Estimated by a model fitted to DFT

| compound | space group | case | method | migration energy [eV] |
|---|---|---|---|---|
| SiC | P63mc | migration of interstitial Mn, 4H, charge +1 | ML-r2SCAN | 3.27 |